Within ML-r²SCAN, ZnTe(110) contacted by HfN is found to have an energy per unit interface area of 1.11 J m⁻².
N2Sc3Sn in P63/mmc, #194 was studied in ML-r²SCAN, where its plasma energy equals 3.94 eV.
Within ML-r2SCAN+rVV10, AgInTeSe in Cc is found to have an effective mass of a hole (m*h) of 0.47 m_0.
a KLaO2(0001)/TeO3(0001) junction was studied in ML-r2SCAN+rVV10 (remark: this method failed a lab check), where its work of separation equals 1.61 J m⁻².
Within ML-r²SCAN, a NbCu gate electrode on amorphous ZrO2 (remark: a learned potential made the glass) is found to have a work of separation with slabs frozen at the interface geometry of 2.04 J m⁻².
the BaNNa(100) surface in P213, #198 was studied in ML-r²SCAN, where its E_surf equals 0.40 J m⁻².
amorphous SiO2/HfO2 with an oxide layer of 50% Nd and 50% W was studied in ML-r²SCAN (remark: a learned potential made the glass; this method failed a lab check; the HfO2 is largely crystalline), where its threshold voltage shift ΔVth equals -0.352 V.
NiSi2(111)/1L HfSe2 was studied in ML-r2SCAN+rVV10, where its unrelaxed interfacial cleavage energy equals 0.58 J m⁻².